Surrogate-model predictions

compound; symmetry; system; theory; remark; result
zinc monoselenide (ZnSe); F-43m; S hopping between interstitial positions, zinc-blende, neutral; ML-DFT-r2SCAN; -; migration barrier 0.65 eV
ferroelectric orthorhombic hafnium dioxide; -; K–Sr complex (K_Hf–Sr_Hf); ML-estimated DFT-HSE06; -; E_bind (> 0 is attractive) for Fermi level at the host's own trapped hole's level -1.14 eV
cubic yttrium(III) oxide; -; vacancy–Co complex (Vac_Y–Co_i); ML-predicted DFT-HSE06; -; E_bind (> 0 is attractive) for Vac_Y′′′ + Co_i• → (Vac_Y-Co_i)′′ 2.06 eV
monoclinic ZrO2; P21/c; Ga on Zr's site next to interstitial N; estimated DFT-HSE06; -; E_bind (> 0 is attractive) for Ga_Zr′ + N_i′ → (Ga_Zr-N_i)′′ 0.3 eV
zinc telluride (ZnTe); F-43m; Cl–Ge complex (Cl_Te–Ge_Zn); estimated DFT-HSE06; -; E_bind (> 0 is attractive) for Cl_Te• + Ge_Zn× → (Cl_Te-Ge_Zn)• 0.7 eV
3C-carborundum; F-43m; B–Be complex (B_C–Be_Si); estimated DFT-HSE06; -; E_bind (> 0 is attractive) for B_C× + Be_Si× → (B_C-Be_Si)× 1.7 eV
cubic diamond (carbon); -; vacancy–Co complex (Vac_C–Co_i); ML-DFT-HSE06; shallow levels aren't counted; trap level Et − Ev (-/2-) 4.88 eV
MgO; Fm-3m; Na on Mg's site next to Ni on Mg's site; ML-estimated DFT-HSE06; -; E_bind (> 0 is attractive) for neutral defects 1.61 eV
alpha-Al2O3; R-3c; Ta on Al's site next to Zr on Al's site; ML-predicted DFT-HSE06; shallow levels aren't counted; trap level Et − Ev (+/0) 5.78 eV
zinc-blende gallium(III) antimonide; F-43m; Mn–F complex (Mn_Ga–F_i); ML-DFT-HSE06; -; E_bind (> 0 is attractive) for Mn_Ga× + F_i′ → (Mn_Ga-F_i)′ 0.19 eV
B4 zinc monoxide; -; Be–Mg complex (Be_Zn–Mg_Zn); ML-DFT-HSE06; shallow levels aren't counted; trap level Et − Ev (+/0) 0.13 eV
wurtzite aluminium nitride; P63mc; As–Si complex (As_Al–Si_Al); estimated DFT-HSE06; shallow levels aren't counted; trap level Et − Ev (+/-) 4.46 eV